| crystal | space group | theory | ρ(300 K) [μΩ·cm] |
|---|---|---|---|
| Zr10BiP3 (zirconium bismuth phosphide) | P-1 | ML-PBEsol | 152 |
| Ca3ZrSi2Ge6Pd16 | P2/m | ML-PBEsol | 44.6 |
| intermetallic LuPtIn | P6222 | ML-r2SCAN | 47 |
| intermetallic V3Zn2 | P4/mbm | ML-PBEsol | 84 |
| intermetallic Rh3Sn2Bi | P-62m | ML-r2SCAN | 14.0 |
| TiAs2 | I4/mcm | ML-r2SCAN | 40.6 |
| Pd3PtIn4 | Im-3m | ML-r2SCAN | 11.4 |
| Sc3RhSe2 (scandium rhodium selenide) | Immm | ML-r2SCAN | 60 |
| intermetallic Pt2Ni2Zn | Immm | ML-r2SCAN | 8.8 |
| intermetallic TiCrCo2 | P4/mmm | ML-r2SCAN | 25.3 |
| intermetallic Ni2RuIr | I-4m2 | ML-PBEsol + spin-orbit coupling | 17.2 |
| intermetallic ScNiGa2 | Amm2 | ML-r2SCAN | 22.5 |
| intermetallic Pd3Sn4 | R-3m | ML-r2SCAN | 11.6 |
| Y3Mg5Si4Pt14 | Pm-3m | ML-PBEsol + spin-orbit coupling | 40.3 |
| ZrSc2Ge3Rh3 | P-62m | ML-PBEsol | 41.0 |
| MgZrTi2N (magnesium zirconium titanium nitride) | P4mm | ML-r2SCAN | 29.9 |